Surrogate-model predictions

| Formula | Symmetry | Case | Theory | Result |
|---|---|---|---|---|
| h-boron nitride | - | Lu–vacancy complex (LuB–VN) | estimated HSE06 | binding energy (positive if they attract) (Lu_B(+1) + v_N(+1) → Lu_B–v_N(+2)) 2.68 eV |
| monoclinic IGZO | P2/m | Be–Be complex (BeIn–BeZn), long-range-ordered alloy | surrogate HSE06 | binding energy (positive if they attract) (Be_In(0) + Be_Zn(0) → Be_In–Be_Zn(0)) 0.12 eV |